Surrogate-model predictions for real and hypothetical materials.

At the ML-r2SCAN level, the (110) surface of tin(IV) sulfide (SnS2) in Pbcm, no. 57 shows a position of filled surface states above the valence band edge of 0.36 eV. At the ML-r2SCAN+rVV10 level, the AsSe2O (100) surface in P21/m, no. 11 shows a position of filled surface states above the valence band edge of 0.15 eV. At the ML-r2SCAN level, the PbAgSeF (100) surface in P4/nmm, no. 129 shows a position of filled surface states above the valence band edge of 0.21 eV. At the ML-r2SCAN level, the (100) surface of Sr2Pt7O16 in P-4b2 shows a position of filled surface states above the valence band edge of 0.21 eV. At the ML-r2SCAN level, the (100) surface of Sr2CaMoO6 in I4/m shows a position of filled surface states above the valence band edge of 0.7 eV. At the ML-r2SCAN+U level, the CdFe2(SeO3)4 (10-2) surface in P2/c, no. 13 shows a position of filled surface states above the valence band edge of 0.36 eV. At the ML-r2SCAN+rVV10 level, the (010) surface of neodymium oxide chloride (NdOCl) in P21/c, no. 14 shows a position of filled surface states above the valence band edge of 0.30 eV. At the ML-r2SCAN level, the Cu5Sc5O13 (010) surface in P1, no. 1 shows a position of filled surface states above the valence band edge of 0.18 eV. According to ML-r2SCAN, the (001) surface of Ba2Mn2As2S in C2/m has a position of filled surface states above the valence band edge of 0.22 eV. According to ML-r2SCAN, the Nd4Zr3O12 (001) surface in P-1, no. 2 has a position of filled surface states above the valence band edge of 0.49 eV. According to ML-r2SCAN, the Ta2NbVO10 (100) surface in Pnma, no. 62 has a position of filled surface states above the valence band edge of 0.26 eV. At the ML-r2SCAN level, the (2-11) surface of SnMn2O4 in P1 shows a position of filled surface states above the valence band edge of 0.23 eV. At the ML-r2SCAN level, the PbAs2O6 (10-10) surface in P-31m, no. 162 shows a position of filled surface states above the valence band edge of 0.18 eV. At the ML-r2SCAN level, the SrSn(LaO3)2 (0001) surface in R-3, no. 148 shows a position of filled surface states above the valence band edge of 0.20 eV. According to ML-r2SCAN, the (001) surface of gallium orthotantalate (GaTaO4) in C2/m, no. 12 has a position of filled surface states above the valence band edge of 0.30 eV. At the ML-r2SCAN level, the (100) surface of Cs4Y2O5 in Pnna shows a position of filled surface states above the valence band edge of 0.18 eV. At the ML-r2SCAN level, the (10-1) surface of silver yttrium double molybdate (YAgMo2O8) in C2/m, no. 12 shows a position of filled surface states above the valence band edge of 0.21 eV. According to ML-r2SCAN, the (10-14) surface of LiNdS2 in R-3m has a position of filled surface states above the valence band edge of 0.18 eV. At the ML-r2SCAN level, the (1-20) surface of Pr4Zr3O12 in P-1 shows a position of filled surface states above the valence band edge of 0.36 eV. According to ML-r2SCAN, the Si3Te2O12 (21-34) surface in R-3, no. 148 has a position of filled surface states above the valence band edge of 1.9 eV. According to ML-r2SCAN, the Al2SiO5 (001) surface in Pnma, no. 62 has a position of filled surface states above the valence band edge of 0.8 eV. According to ML-r2SCAN, the (010) surface of Ra2SiOF6 in Cc has a position of filled surface states above the valence band edge of 0.41 eV. At the ML-r2SCAN level, the Ca4MgSe5 (001) surface in Immm, no. 71 shows a position of filled surface states above the valence band edge of 0.16 eV. At the ML-r2SCAN level, the Ba2La(SiO3)3F (100) surface in P21/m, no. 11 shows a position of filled surface states above the valence band edge of 0.41 eV. At the ML-r2SCAN level, the BaMg5As4 (10-10) surface in P-62c, no. 190 shows a position of filled surface states above the valence band edge of 0.20 eV. At the ML-r2SCAN+rVV10 level, the Na7Sb7Se8S7 (010) surface in Cc, no. 9 shows a position of filled surface states above the valence band edge of 0.20 eV. At the ML-r2SCAN level, the CaHf(VO4)2 (101) surface in C2/m, no. 12 shows a position of filled surface states above the valence band edge of 0.40 eV. According to ML-r2SCAN, the (010) surface of potassium tantalum oxide (KTaO3) in Amm2, no. 38 has a position of filled surface states above the valence band edge of 0.22 eV. According to ML-r2SCAN+U, the V5Cd2RhO16 (010) surface in P1, no. 1 has a position of filled surface states above the valence band edge of 0.23 eV. At the ML-r2SCAN level, the Sc6WO12 (02-21) surface in R-3, no. 148 shows a position of filled surface states above the valence band edge of 0.8 eV. According to ML-r2SCAN+U, the (100) surface of Ba3Pd2PbO6 in P21/c has a position of filled surface states above the valence band edge of 0.17 eV. According to ML-r2SCAN, the SrSnSi2O6 (110) surface in Cmcm, no. 63 has a position of filled surface states above the valence band edge of 0.55 eV.